Neither calculated nor measured, every value below is a machine-learned model's estimate of what the named method would find. Some random noise has been added.

[surrogate HSE06] The pair binding energy for the V_O defect with one Be atom in place of a host Al atom as its nearest neighbour in Al2O3 (R-3c) (remark: all defects neutral) is 4.2 eV.
The surrogate r2SCAN+rVV10 prediction for the work of separation (relaxed separated slabs minus the joined interface, per unit area, with the impurity on its preferred side) of the interface between TiAl(101) and Hf-ended SrHfO3(101) (orthorhombic perovskite structure) containing 1.4e15 O atoms per square centimetre (remark: this method failed a lab check: a work of adhesion's change between two substrates) is 1.96 J/m2.
Method: surrogate HSE06; property: defect-defect binding energy; structure: CdTe containing an extra Au atom between lattice sites and the Ga-on-Cd substitution as nearest neighbours (remark: all defects neutral); value: 1.1 eV.
What does surrogate r2SCAN give for the interfacial segregation energy of the O interstitial at the interface of La3In (relaxed from COD 1538828) on Si(001) (remark: an idealized interface)? -1.6 eV.
